## RaBi2Pb3F2 (P-1)
ML-r2SCAN+rVV10 results
estimated bandgap energy: 0.00 eV

## RbLiPO3Cl·H2O (P2_1/c)
ML-r²SCAN results
electron band mass: 0.51 m0